Surrogate-model predictions

alpha-quartz SiO₂, complex formed by S substituting for O and Te substituting for O
functional: surrogate hybrid DFT (HSE06)
association energy for neutral pair from neutral constituents (isolated defects minus complex): 0.39 eV

wurtzite AlN (P6₃mc, No. 186), complex formed by Sc substituting for Al and Zr substituting for Al
functional: ML-estimated hybrid DFT (HSE06)
remark: shallow levels aren't counted
trap level E_t − E_v (+1/0): 4.26 eV